ML estimates for materials that may not exist (not simulated directly)

La3Ni19B10 (space group C2/m)
functional: ML-r²SCAN
heat of formation: -0.38 eV per atom

NaLiMgCl4 (space group Imma)
functional: ML-r²SCAN
predicted band gap: 5.98 eV

Bi₆MgO₁₆Se₂(100) surface (space group C2), from the bulk band edges
functional: ML-HSE
valence band maximum below the vacuum level: 6.86 eV

GaAs0.375Sb0.625/Al0.875Ga0.125As on GaAs(110)
functional: ML-HSE06 with spin–orbit coupling
remark: this method failed a lab check
conduction band offset (Al₀.₈₇₅Ga₀.₁₂₅As relative to GaAs₀.₃₇₅Sb₀.₆₂₅): 0.13 eV

two-layer Ni₂SbP₂
functional: ML-r2SCAN+rVV10
remark: this method failed a lab check
work of separation: 0.485 J m⁻²

NiGa₇Ta₈ (space group P1)
functional: ML-r²SCAN
intrinsic resistivity at 300 K: 58 uOhm cm

ZrSiTe/1L WSi₂N₄ junction
functional: ML-r2SCAN+rVV10
work of adhesion W_adh for rigid separation: 0.29 J m⁻²

Pt₃Sn(111) deposited on brookite-type TiO₂(001)
functional: ML-r2SCAN+rVV10 with HSE06 band edges
n-SBH: 0.87 eV

Al₄Ca₂SiGeS₁₂ (space group P2/c), antisite silicon on the aluminum sublattice, under the most favorable growth conditions for the defect
functional: ML-r2SCAN+rVV10 with HSE06 band edges
remark: further charges may be stable
energy of defect formation with the Fermi level at the gap centre: 0.41 eV

AlGe₂BiPbO₈ (space group P3̄)
functional: ML-r2SCAN+rVV10
shear modulus G: 40.4 GPa

β-(AlₓGa₁₋ₓ)₂O₃ (x = 0.125)/β-Al₁.₂₅In₀.₂₅Ga₀.₅O₃ on β-Lu₂O₃(2̄01)
functional: an ML model of a dielectric-dependent hybrid with spin–orbit coupling
remark: this method failed a lab check
valence band offset (β-Al₀.₂₅Ga₁.₇₅O₃ relative to β-Al₁.₂₅In₀.₂₅Ga₀.₅O₃): 0.20 eV

a-As₀.₃₆Te₀.₃₄Se₀.₃
functional: ML-HSE
remark: a learned potential made the glass
predicted Eg (without band tails): 1.64 eV

ZnGeN₂ (space group Pna2₁), zinc vacancy migration, ion charge: 2, path: the easiest
functional: ML-HSE06 on a learned potential's paths
migration energy: 1.21 eV

Ge15Te4Se12S9 (space group P-1), (001) surface, from the bulk band edges
functional: ML-HSE
valence band maximum below the vacuum level: 5.82 eV

a-Ge₀.₁₂Sb₀.₂Se₀.₆₈
functional: ML-r2SCAN with HSE06's shift
remark: a learned potential made the glass; this method failed a lab check
predicted optical band gap (Tauc): 1.54 eV

SrCuMnTe3 (space group P21/m)
functional: ML-r2SCAN+rVV10
predicted band gap: 0.00 eV

Ni₂Te₃(0001) surface (space group R3̄m)
functional: ML-DFT-LDA
surface energy: 0.34 J m⁻²

YₓBi₁₋ₓGaO₃ (x = 0.5)/KₓAg₁₋ₓSbO₃ (x = 0.5) on SrTiO₃(001)
functional: an ML model of a dielectric-dependent hybrid with spin–orbit coupling
remark: this method failed a lab check
valence band offset (Y₀.₅Bi₀.₅GaO₃ relative to K₀.₅Ag₀.₅SbO₃): 0.43 eV

V(110) on InSb(111)A
functional: ML-r2SCAN+rVV10 with HSE06 band edges
remark: this method failed a lab check
n-SBH: -0.06 eV

Ga₃Pd₂La₃(010) surface (space group Cmcm)
functional: ML-r²SCAN
E_vac − EF: 2.71 eV

Ni2Pt3O8 (space group C2/m), (110) surface, from the bulk band edges
functional: ML-HSE
valence band maximum below the vacuum level: 7.25 eV

NiB(110) surface (space group I4₁/amd)
functional: an ML model of the study of adsorption in HSE06 (starting from r2SCAN's structures)
HSE06-calculated hydrogen adsorption energy ΔE_H: -0.40 eV

Ir(001) deposited on BaWO₄(101)
functional: ML-r2SCAN+rVV10 with HSE06 band edges
n-SBH: 2.81 eV

CaB₄O₇ (space group Cmcm)
functional: ML-r2SCAN+U, with HSE06's ε∞
total (electronic + ionic) dielectric constant: 9.4

orthorhombic antiperovskite Ca₃GeO (space group Pnma), phosphorus atom occupying an oxygen lattice site
functional: ML-HSE
remark: further charges may be stable
(−/0) charge transition level above the VBM: 0.02 eV

CeCl₃·7H₂O(112) surface (space group P1̄)
functional: ML-r²SCAN
valence band maximum below the vacuum level: 4.30 eV

Bi(011̄2)/1L Bi₂Te₃ junction
functional: ML-r2SCAN+rVV10
work of adhesion W_adh for rigid separation: 0.35 J m⁻²

Ge₂PH₁₀C₃N₃O₄ (space group P1)
functional: ML-r²SCAN
Tr(κL)/3 of the isotopically pure material at room temperature (BTE, r2SCAN functional): 1.79 W/mK

W₂CsO₄F₅ (space group P2/c)
functional: ML-HSE06+D3
predicted band gap: 4.97 eV

a-Sn₀.₀₆Ge₀.₄₉Sb₀.₁₉Te₀.₂₆
functional: ML-r2SCAN+rVV10
remark: a learned potential made the glass
energy of formation from the elements: 0.09 eV per atom

RuV63N64 (space group Fm-3m)
functional: ML-r²SCAN
K0: 316 GPa

monolayer PbI2 on TiN(110)
functional: ML-r2SCAN+rVV10
work of adhesion W_adh for rigid separation: 1.61 J m⁻²